Estimates, from a fitted model

Each compound, then its ML-estimated Debye temperature [kelvin]
GeTePt, 299
SrSeSi3, 353
Eu0.8Sn0.2MnS3, 278
YAu13 (Fm-3c), 164
Nb0.2Ta0.8, 253
Ta2Rh, 269
HfAl1.31Cu0.69, 388
Ca3S7Ru2, 295